Learned estimates of DFT results for possibly hypothetical materials (not simulated directly).

ML-r²SCAN+rVV10 with HSE06 band edges run on TiS3 (P21/m), H on S's site, in the growth that favours it most (remark: further charges may be stable) finished: charge-state +1 formation energy (E_F at the VB maximum) = 1.15 eV
ML-r²SCAN+rVV10 with HSE06 band edges run on Ga3V8Mo4S24 (P1), Mn substitutional on vanadium (Mn_V), growth conditions giving the lowest defect formation energy (remark: further charges may be stable) finished: charge-state +1 formation energy (E_F at the VB maximum) = 0.03 eV
ML-r²SCAN+rVV10 with HSE06 band edges run on MgBeTe2 (P-4m2), Be-on-Te antisite (BeTe), growth conditions giving the lowest defect formation energy (remark: further charges may be stable) finished: charge-state +1 formation energy (E_F at the VB maximum) = 2.15 eV
ML-r²SCAN with HSE06 band edges run on SrMg2As2 (P-3m1), H interstitial (H_i), growth conditions giving the lowest defect formation energy (remark: further charges may be stable) finished: charge-state +1 formation energy (E_F at the VB maximum) = 0.92 eV
ML-r²SCAN+rVV10 with HSE06 band edges run on RbAgSe4 (P2_12_12_1), Cl substitutional on Se (ClSe), growth conditions giving the lowest defect formation energy (remark: further charges may be stable) finished: charge-state +1 formation energy (E_F at the VB maximum) = 0.70 eV
ML-r²SCAN with HSE06 band edges run on Ba2Nb2O7 (Cmc21), interstitial H, in the growth that favours it most (remark: further charges may be stable) finished: charge-state +1 formation energy (E_F at the VB maximum) = -2.24 eV
ML-r²SCAN+rVV10 with HSE06 band edges run on Hf3Ga2B30Se38 (P2_1/m), Sc substitutional on Hf (ScHf), growth conditions giving the lowest defect formation energy (remark: further charges may be stable) finished: charge-state +1 formation energy (E_F at the VB maximum) = 0.86 eV
ML-r²SCAN+rVV10 with HSE06 band edges run on GaInSb2 (P-4m2), Sb-on-In antisite (SbIn), growth conditions giving the lowest defect formation energy (remark: further charges may be stable) finished: charge-state +1 formation energy (E_F at the VB maximum) = 0.96 eV
ML-r²SCAN with HSE06 band edges run on Al4SiO8 (C2/m), N substitutional on O (NO), growth conditions giving the lowest defect formation energy (remark: further charges may be stable) finished: charge-state +1 formation energy (E_F at the VB maximum) = 2.32 eV
ML-r²SCAN with HSE06 band edges run on Mg2SiS4 (Pnma), P substitutional on Si (PSi), growth conditions giving the lowest defect formation energy (remark: further charges may be stable) finished: charge-state +1 formation energy (E_F at the VB maximum) = -1.20 eV
ML-r²SCAN with HSE06 band edges run on Ca4Nb2TeO12 (R3m), F on O's site, in the growth that favours it most (remark: further charges may be stable) finished: charge-state +1 formation energy (E_F at the VB maximum) = -1.93 eV
ML-r²SCAN with HSE06 band edges run on Ge7ZrO16 (P-1), N on O's site, in the growth that favours it most (remark: further charges may be stable) finished: charge-state +1 formation energy (E_F at the VB maximum) = 2.13 eV
ML-r²SCAN+rVV10 with HSE06 band edges run on potassium antimonide (Fm-3m), Te substitutional on Sb (TeSb), growth conditions giving the lowest defect formation energy (remark: further charges may be stable) finished: charge-state +1 formation energy (E_F at the VB maximum) = -0.80 eV
ML-r²SCAN with HSE06 band edges run on Zn7GaTeWN7 (P1), interstitial H, in the growth that favours it most (remark: further charges may be stable) finished: charge-state +1 formation energy (E_F at the VB maximum) = -0.30 eV
ML-r²SCAN+rVV10 with HSE06 band edges run on SnCuScTe2Se (Cmcm), La on Sn's site, in the growth that favours it most (remark: further charges may be stable) finished: charge-state +1 formation energy (E_F at the VB maximum) = 0.28 eV
ML-r²SCAN+rVV10 with HSE06 band edges run on Bi2AsS2 (C2/m), Br on S's site, in the growth that favours it most (remark: further charges may be stable) finished: charge-state +1 formation energy (E_F at the VB maximum) = 0.00 eV
ML-r²SCAN with HSE06 band edges run on silicon (Cmcm), As on a lattice site (AsSi), growth conditions giving the lowest defect formation energy (remark: further charges may be stable) finished: charge-state +1 formation energy (E_F at the VB maximum) = -0.15 eV
ML-r²SCAN with HSE06 band edges run on ScNbO4 (Pnc2), Mg on Sc's site, in the growth that favours it most (remark: further charges may be stable) finished: charge-state +1 formation energy (E_F at the VB maximum) = 1.01 eV
ML-r²SCAN+rVV10 with HSE06 band edges run on WMoS4 (P-6m2), H interstitial (H_i), growth conditions giving the lowest defect formation energy (remark: further charges may be stable) finished: charge-state +1 formation energy (E_F at the VB maximum) = 1.38 eV
ML-r²SCAN with HSE06 band edges run on In4Nb3O12 (P1), Fe substitutional on Nb (FeNb), growth conditions giving the lowest defect formation energy (remark: further charges may be stable) finished: charge-state +1 formation energy (E_F at the VB maximum) = 0.82 eV
ML-r²SCAN with HSE06 band edges run on magnesium orthogermanate (Fd-3m), F substitutional on O (FO), growth conditions giving the lowest defect formation energy (remark: further charges may be stable) finished: charge-state +1 formation energy (E_F at the VB maximum) = -2.05 eV
ML-r²SCAN+rVV10 with HSE06 band edges run on K2InGaTe4 (I-42m), Te self-interstitial (Te_i), growth conditions giving the lowest defect formation energy (remark: further charges may be stable) finished: charge-state +1 formation energy (E_F at the VB maximum) = 0.89 eV
ML-r²SCAN with HSE06 band edges run on zirconium oxide (P3_121), Tb substitutional on Zr (TbZr), growth conditions giving the lowest defect formation energy (remark: further charges may be stable) finished: charge-state +1 formation energy (E_F at the VB maximum) = 1.23 eV
ML-r²SCAN+rVV10 with HSE06 band edges run on Y10Sn5Se12O8 (Pmna), F substitutional on Se (FSe), growth conditions giving the lowest defect formation energy (remark: further charges may be stable) finished: charge-state +1 formation energy (E_F at the VB maximum) = 0.57 eV